Estimates from a network trained on simulations for possibly hypothetical materials (not calculations).

With ML-r2SCAN, we obtain for Ca3ZnGe2 [Ibam] a vibrational free energy (200 K) of -0.1 meV/atom.
With ML-r2SCAN+rVV10 shifted to the HSE06 gap, we obtain for Sr2Sn8Se13 [#1] an efficiency of an ideal solar cell 0.5 μm thick by direct absorption of 22.5 %.
With ML-r2SCAN, we obtain for Ti6MnFe5 [#71] a transverse sound speed of 3.96 km/s.
With ML-r2SCAN, we obtain for MgNi2WO6 [#146] (temp. 300 K) a median speed (heat carriers) of 3.21 km/s.